Calculated results with some random noise added

baddeleyite-type HfO<sub>2</sub>, defect pair of a silicon-on-hafnium substitution and a lutetium-on-hafnium substitution; approximate HSE; pairing energy (Lu<sub>Hf</sub><sup>1-</sup> + Si<sub>Hf</sub><sup>1+</sup> ⇌ (Lu<sub>Hf</sub>-Si<sub>Hf</sub>)<sup>0</sup>, energy released on pairing): 0.52 eV